Learned estimates of DFT results for materials that may not exist (not first-principles results):

ZnZr2Cu4Si4 (space group Immm) / ML-DFT-r2SCAN / electronic DOS at the Fermi energy 0.271 per eV per atom
AgAu4Zn7 (space group P-1) / ML-DFT-r2SCAN / electronic DOS at the Fermi energy 0.226 per eV per atom
FeCuTi (space group Fmmm) / ML-DFT-r2SCAN / electronic DOS at the Fermi energy 0.568 per eV per atom
Ge5Sc4S (space group I4/mmm) / ML-DFT-r2SCAN / electronic DOS at the Fermi energy 0.350 per eV per atom
MoCu5Ti4 (space group P4/mmm) / ML-DFT-r2SCAN / electronic DOS at the Fermi energy 0.683 per eV per atom
Rh12Ga3Au (space group P4/mmm) / ML-DFT-r2SCAN / electronic DOS at the Fermi energy 1.01 per eV per atom
Y2Pt15Ag2 (space group R-3m) / ML-DFT-r2SCAN / electronic DOS at the Fermi energy 0.77 per eV per atom
Mg15Cr2In2Co2 (space group P-31m) / ML-DFT-r2SCAN / electronic DOS at the Fermi energy 0.340 per eV per atom